Machine-learning estimates, not calculations

With ML-estimated HSE06, we obtain for I on O's site next to interstitial H in bixbyite Sc2O3 a binding energy (positive if they attract) (I_O(+1) + H_i(-1) → I_O–H_i(0)) of 0.66 eV.

With ML-estimated HSE06, we obtain for the In_Ga substitutional defect immediately neighbouring the Ge_Ga substitutional defect in zinc-blende GaAs in F-43m a binding energy for E_F pinned at mid-gap of 0 eV.

With estimated HSE06, we obtain for As on the C sublattice as a nearest neighbour of interstitial O in cubic diamond (C) (remark: shallow levels aren't counted) a E(+1/-1) − E_VBM of 2.69 eV.

Calculations on the Be_Zn-Br_Te pair in ZnTe in F-43m with ML-HSE06 yield an energy released by the reaction Be_Zn(0) + Br_Te(+1) → Be_Zn–Br_Te(+1) of 0.11 eV.